Estimated by a model fitted to DFT

compound; method; remark; result
rock salt-type CaO(001)/Sr(001) interface; ML-estimated r2SCAN+rVV10; this method failed a lab check: a work of adhesion's change between two substrates; work of interfacial separation per unit area 0.35 J m-2
Fm-3m Al(111) on Fm-3m TiC(100); ML-estimated r2SCAN+rVV10; -; interface separation energy 2.09 J m-2
orthorhombic Ag₃Sn(100) covered by cubic HfB₁₂(111); ML-estimated r2SCAN+rVV10; -; interface separation energy 2.15 J m-2
rock salt-type KBr(001)/Al(111) interface; ML-estimated r2SCAN+rVV10; this method failed a lab check: a work of adhesion's change between two substrates; work of interfacial separation per unit area 0.28 J m-2